ML-r²SCAN gives MoSr on top of HfO2 (remark: a learned potential made the glass; this method failed a lab check) an effective metal work function of 3.27 eV.

ML-r2SCAN and r2SCAN+rVV10 gives rhombohedral Na5In3Sn4GeP8 (R-3) a low-frequency dielectric constant of 18.3.

ML-r2SCAN with HSE06's shift predicts that glassy Te-Ge-S-Ba (40 at.% Ge, 11 at.% S and 7 at.% Ba, balance Te) (remark: a learned potential made the glass; this method failed a lab check) has a predicted E_Tauc of 0.62 eV.

ML-r2SCAN+U+rVV10 gives Ag and Re on each other's sites in AgMoReO6 (P21212) (charge: 0) a formation energy of a pair of neighbouring anti-site defects of 3.81 eV.

ML-r2SCAN+rVV10 gives a (30-1) slab of monoclinic LaY3S6 (P21/m) a valence band maximum below the vacuum level of 6.20 eV.

ML-r2SCAN+rVV10 gives amorphous Al56C31Sr13 oxide (remark: a learned potential made the glass) a modulus of elasticity of 83 GPa.

an ML model of the study of a defect (r2SCAN, against HSE06's band edges) gives substitutional Mg on the Cu site in monoclinic Cu6Zn3Sn3Se4S8 (Cm) (remark: further charges may be stable) a defect formation enthalpy at mid-gap EF under the growth conditions most favourable to the defect of 0.51 eV.

ML-r2SCAN+rVV10 with HSE06 band edges predicts that Pd(001) on ZnAl2O4(001) (spinel structure) has an n-type Schottky barrier height of 3.05 eV.